Estimates, from a fitted model

Columns: ML-estimated linear thermal expansion coefficient [10⁻⁶/K]; ML-estimated atomic volume [Å³]; ML-estimated thermal conductivity λ [W/(m K)]; ML-estimated formation energy [eV/atom]
Ni0.18Zn0.82O | 9.2 10.86 7.8 -1.7
Y1.98Hf0.02Fe17N3.1 | 10.0 12.40 7.0 -0.22
HHg | 35.2 16.08 9.6 0.18
EuGa2GeS6 | 10.2 22.4 1.16 -1.2
Ni0.48Mo0.52S2 | 12.8 17.75 5.1 -0.57
Co0.9Pt0.1 | 11.7 11.69 66 -0.05
Al1.036Ni0.8244Fe0.0916Pt0.046 | 12.8 12.54 26.8 -0.60
Mo0.75V0.25 | 6.3 15.05 121 -0.10
Fe2N0.65Ca0.0081C0.2619 (P-31m, #162) | 17.6 9.88 6.2 -0.04
V5SiGa2 | 9.9 13.97 5.8 -0.41
Ti0.9Nb0.1 | 9.9 17.58 12.1 -0.02
Zn3Sn2Se2 | 15.0 23.7 8.4 -0.39
SrTiF6 | 10.8 13.67 2.02 -3.8
Er2CuO4 | 11.9 12.11 6.2 -3.0
Ca2MgGe2O7 | 8.7 13.57 2.35 -2.7
Ti0.6Al0.4ZrF7 | 6.1 13.76 2.46 -3.8
As3N5 | 15.8 13.68 20.6 0.38
GeMn5 | 17.9 12.99 7.5 -0.12
Ca2Tl2O5 (Pnma) | 12.2 14.13 2.44 -1.9
CeAu2.2Si1.4Ge0.6 | 14.0 19.35 12.6 -0.58
Al1.98Fe0.02SiO5 | 7.2 10.13 9.0 -3.4
Co3CrO6 | 12.1 11.02 3.66 -1.5
Mn7Zr(LaO3)6 | 11.7 13.38 2.14 -3.0
RbYb(WO4)2 | 10.2 13.48 3.00 -2.8
BaZn(CO3)2 | 16.9 12.28 1.95 -2.1
AlVO4 | 6.9 11.49 4.45 -2.8
Ca2Bi6Se5O26 | 13.0 14.10 1.15 -1.4
CuH8O4F2 | 19.0 8.28 2.46 -1.2
Fe0.9Ni0.1 | 11.6 11.92 54 -0.01
Si0.94Ge0.06Co4C4 | 8.9 9.30 8.6 0.04
Sm0.97Lu0.03 | 12.4 33.2 7.8 -0.04
As0.96F0.04 | 16.5 23.4 2.67 -0.06